Neither calculated nor measured, every value below is a machine-learned model's estimate of what the named method would find. Some random noise has been added.

Note that the ML-HSE06 binding energy (separated minus paired, all defects neutral) for a pair of adjacent defects in zircon, ZrSiO4 comprising the H_O substitutional defect and the Si monovacancy is about 5.9 eV.
Method: ML-r2SCAN; property: minimum segregation energy (interface minus semiconductor interior, at the most favourable site); structure: a single In atom replacing Si at the interface of Si(111) with an overlayer of NbNi3 (relaxed from COD 1522733) (remark: an idealized interface); value: about -1.3 eV.
In ML-r2SCAN, the relaxed work of separation (cost per unit area of detaching the film, with the impurity on the more favourable face) associated with Pd(111)/ZrO2(111) (baddeleyite structure) with 1.3e15 B atoms per square centimetre between film and substrate (remark: not checked against measurements) is 1.02 J/m2.
In the ML-r2SCAN description of one Cl atom in an interstitial position at the junction of V2H (relaxed from COD 2300580) and Si(001) (remark: an idealized interface), the minimum segregation energy (interface minus semiconductor interior, at the most favourable site) is -1.9 eV.
The relaxed work of adhesion that ML-r2SCAN assigns to NiAl(110) on NiSi2(110) (fluorite structure) with 9.8 atoms/nm² of Al trapped beneath the film (remark: not checked against measurements) is 1.99 J/m2.
The ML-r2SCAN number for the minimum segregation energy (interface minus semiconductor interior, at the most favourable site) of Te on the Si sublattice at the Pt/Si(111) interface (remark: an idealized interface) is -2.1 eV.
Going by ML-r2SCAN, the relaxed work of separation for K(110) bonded to B-ended CuAl2-type Ta2B(001) with Ti at a dose of 1.0e15 cm^-2 in between (remark: not checked against measurements) should be about 0.53 J/m².
The predicted segregation energy (dopant energy at the best interface site minus that inside the semiconductor) for Ga at a site normally held by Ge placed at the NiGe (MnP type)-on-Ge(001) interface (remark: an idealized interface), using ML-r2SCAN, is about -0.4 eV.
For a system consisting of the Zn_Si substitutional defect at the TiPdGe/Si(001) interface (remark: an idealized interface), the ML-r2SCAN dopant segregation energy is -1.6 eV.
Applied to monolayer WSe2 with an added Zr atom on top of the layer sitting right next to the Sb_Se substitutional defect, ML-HSE06 gives the pair stabilization energy (energy saved by combining two neutral defects into a neutral complex) as about 1.08 eV.
With ML-r2SCAN, the segregation energy (minimum dopant energy over interface sites minus its energy within the semiconductor) for an interstitial vanadium atom at the buried interface of YZn (relaxed from COD 1541248)-covered Si(001) (remark: an idealized interface) is -2.4 eV.
In the ML-HSE06 description of a pair of adjacent defects in SiGe (F-43m) comprising a single Ta atom replacing Si and Cr occupying one Si site, the binding energy (drop in energy from two distant neutral defects to one neutral pair) is 1.5 eV.
ML-r2SCAN puts the relaxed work of adhesion for an overlayer of Cu(111) on rock salt-type CaO(001) with C impurities at 5.0e14 cm⁻² at the buried interface (remark: not checked against measurements) at 0.66 J/m².
